Estimates for ideal, clean interfaces

Ta5B6(010) on top of HfO2(010) [Pbca]
functional: estimated r²SCAN+rVV10
remark: this method failed a lab check: work of separation
work of separation: 2.28 J/m²

HfB2(10-11) on top of CoAl(110)
functional: estimated r²SCAN+rVV10
work of separation: 4.13 J/m²